These calculated values have been blurred a little, so none is exact

Q: What does approximate HSE06 give for boron in place of one aluminum atom next to zirconium on the aluminum site in wurtzite AlN?
A: The association energy for B_Al(0) + Zr_Al(0) → B_Al–Zr_Al(0) is 0.16 eV.

Task: estimate the approximate HSE06 result for Al on Zr's site next to Ga on Zr's site in monoclinic ZrO2 (remark: the host may rearrange around Al_Zr–Ga_Zr(+2); the host may rearrange around Al_Zr–Ga_Zr(+1)).
Answer: +2/+1 level, VBM-referenced 0.22 eV

Task: estimate the approximate HSE06 result for Be at a Ga site next to Li substituting for Ga in beta-Ga2O3 (C2/m).
Answer: transition level for -1/-2 relative to the VBM 2.1 eV

Q: What does approximate HSE06 give for the H interstitial in the first coordination shell of the F-on-O substitution in monoclinic HfO2?
A: The ε(+2/0) measured down from the conduction band edge is 1.75 eV.

Task: estimate the approximate HSE06 result for the Se_S substitutional defect next to the V_S defect in bulk 2H-MoS2.
Answer: binding energy of the neutral pair 0.17 eV

Task: estimate the approximate HSE06 result for the C-on-Al substitution and Ca occupying one Al site side by side in sapphire (Al2O3).
Answer: binding energy of the pair in charge state -1 0.37 eV

Q: What does approximate HSE06 give for the nearest-neighbour pair of Al occupying one Zr site and substitutional Sc on the Hf site in HfZrO4 (Pc) (an ordered alloy) (remark: the host may rearrange around Al_Zr–Sc_Hf(0); Al_Zr–Sc_Hf can rearrange into a lower defect)?
A: The binding energy for Al_Zr(0) + Sc_Hf(0) → Al_Zr–Sc_Hf(0) is 1.26 eV.

Task: estimate the approximate HSE06 result for Si on the C site adjacent to a substitutional vanadium impurity at the Si site in 4H-silicon carbide.
Answer: Eb ((Si_C-vanadium_Si)⁺² from Si_C⁺¹ + vanadium_Si⁺¹, positive = bound) 1.38 eV